# Approximate values from a learned model for possibly hypothetical materials

| Crystal | Symmetry | Theory | Predicted minimum direct band gap [eV] |
|---|---|---|---|
| Br$_6$Fr$_2$LiY | Fm-3m | ML-r²SCAN+rVV10 | 4.60 |
| Ba7LaH24Ru4 | P-1 | ML-r²SCAN | 0.69 |